Machine-learning estimates, not calculations

| crystal | functional | remark | ideal work of separation (W_sep) [J m-2] |
|---|---|---|---|
| Ir3Si(001)/WC(10-10) interface | surrogate r2SCAN+rVV10 | - | 4.77 |
| hexagonal NbN(10-10)/V3Ge(110) interface | surrogate r2SCAN+rVV10 | - | 3.83 |
| Pm-3m Fe4N(111) on R-3m TlBiTe2(01-12) | surrogate r2SCAN+rVV10 | this method failed a lab check: work of separation | 1.74 |
| Nb(110)/ScN(100) interface | surrogate r2SCAN+rVV10 | this method failed a lab check: work of separation | 2.11 |